According to ML-r2SCAN with hybrid band edges, amorphous TmErO3 on InGaAs2 (remark: a learned potential made the glass; this method failed a lab check; 4f levels left out) has a conduction band offset (TmErO$_3$ relative to InGaAs$_2$) of 2.58 eV.
According to ML-r2SCAN with hybrid band edges, the a-Zn$_{0.9}$Hf$_{0.1}$O$_{2.45}$/single-layer MoS$_2$ heterojunction (remark: a learned potential made the glass; this method failed a lab check) has a conduction band offset (Zn$_{0.9}$Hf$_{0.1}$O$_{2.45}$ relative to MoS$_2$) of 1.18 eV.
According to ML-r2SCAN with hybrid band edges, the a-Hf$_{0.6}$Sc$_{0.4}$O$_{1.8}$/4H-SiC heterojunction (remark: a learned potential made the glass; this method failed a lab check) has a conduction band offset (Hf$_{0.6}$Sc$_{0.4}$O$_{1.8}$ relative to 4H-SiC) of 0.77 eV.
At the ML-r2SCAN with hybrid band edges level, the a-Ga$_{0.9}$Be$_{0.1}$O$_{1.05}$N$_{0.26}$/GaAs heterojunction (remark: a learned potential made the glass; this method failed a lab check) shows a conduction band offset (Ga$_{0.9}$Be$_{0.1}$O$_{1.05}$N$_{0.26}$ relative to GaAs) of -0.04 eV.